Estimates for ideal, clean interfaces

## ZrNi3 (0001) deposited on iridium (100)
ML-estimated r2SCAN+rVV10 results
work of separation: 5.4 J/m²

## niobium tetratelluride (100) deposited on barium trisulfide (001)
ML-estimated r2SCAN+rVV10 results
remark: this method failed a lab check: work of separation
work of separation: 0.32 J/m²

## Ba2ZnAs2 (110) deposited on NdCuS2 (001)
ML-estimated r2SCAN+rVV10 results
work of separation: 0.86 J/m²

## Nb5Te4 (100) deposited on Pd2B (010)
ML-estimated r2SCAN+rVV10 results
work of separation: 0.9 J/m²

## nickel monoaluminide (110) deposited on Ta3B2 (111)
ML-estimated r2SCAN+rVV10 results
work of separation: 3.79 J/m²

## Fm-3m TiC(100) on P63/mmc Sr(0001)
ML-estimated r2SCAN+rVV10 results
work of separation: 1.61 J/m²

## Immm Ti3B4(001) on R-3m LiRhO2(0001)
ML-estimated r2SCAN+rVV10 results
remark: this method failed a lab check: work of separation
work of separation: 1.61 J/m²

## nickel carbide (10-14) deposited on δ-NbN (100)
ML-estimated r2SCAN+rVV10 results
work of separation: 3.14 J/m²

## gallium phosphide (100) deposited on barium iodide (100)
ML-estimated r2SCAN+rVV10 results
work of separation: 0.76 J/m²

## trimolybdenum silicide (111) deposited on trititanium aluminide (0001)
ML-estimated r2SCAN+rVV10 results
work of separation: 4.17 J/m²

## silica (101) (α-cristobalite type) covered by titanium (0001)
ML-estimated r2SCAN+rVV10 results
remark: this method failed a lab check: a work of adhesion's change between two substrates
work of separation: 1.77 J/m²

## Fm-3m Rh(111) on P-4m2 InGaP2(100) [zincblende (110)]
ML-estimated r2SCAN+rVV10 results
remark: this method failed a lab check: work of separation
work of separation: 3.11 J/m²

## rhodium monotelluride (10-10) deposited on trinickel silicide (110)
ML-estimated r2SCAN+rVV10 results
work of separation: 2.38 J/m²

## Fm-3m Au(110) on P63mc CuI(10-10)
ML-estimated r2SCAN+rVV10 results
remark: this method failed a lab check: work of separation
work of separation: 1.1 J/m²

## zirconium diboride (0001) deposited on iron platinum (101)
ML-estimated r2SCAN+rVV10 results
work of separation: 4.64 J/m²

## LaRh2 (111) deposited on HfMo2 (111)
ML-estimated r2SCAN+rVV10 results
work of separation: 4.86 J/m²

## scheelite-structured calcium tungstate (112) covered by strontium (111)
ML-estimated r2SCAN+rVV10 results
remark: this method failed a lab check: a work of adhesion's change between two substrates
work of separation: 0.91 J/m²

## Sc5Si3 (10-10) deposited on scandium monoselenide (100)
ML-estimated r2SCAN+rVV10 results
work of separation: 1.53 J/m²

## gold (100) deposited on Fe3Al2Si4 (010)
ML-estimated r2SCAN+rVV10 results
work of separation: 3.22 J/m²

## I-43d Cu15Si4(110) on Fm-3m Na2S(110)
ML-estimated r2SCAN+rVV10 results
remark: this method failed a lab check: work of separation
work of separation: 1.35 J/m²

## K(110) on LiF(110) (rock salt structure)
ML-estimated r2SCAN+rVV10 results
remark: this method failed a lab check: a work of adhesion's change between two substrates
work of separation: 0.32 J/m²

## rock salt-structured magnesium oxide (110) covered by CuAu (101)
ML-estimated r2SCAN+rVV10 results
remark: this method failed a lab check: a work of adhesion's change between two substrates
work of separation: 1.54 J/m²

## cubic zinc sulfide (111)A deposited on samarium oxysulfide (0001)
ML-estimated r2SCAN+rVV10 results
work of separation: 0.81 J/m²

## N-ended δ-MoN-structured molybdenum mononitride (11−20) covered by lead (111)
ML-estimated r2SCAN+rVV10 results
remark: this method has passed no lab check, and failed one on pairs that react
work of separation: 0.76 J/m²